ML-DFT-r2SCAN predicts that a neutral vacant Ir site (Va_Ir) in Hf1 Ir64 Ti7 (P-3m1) (Ir-rich) has a variation of the total magnetic moment of 0.00 μB.
ML-DFT-r2SCAN predicts that a neutral vacant Pd site (Va_Pd) in Al2 Mg1 Pd4 Y1 (P-6m2) (Pd-rich) has a variation of the total magnetic moment of 0.00 μB.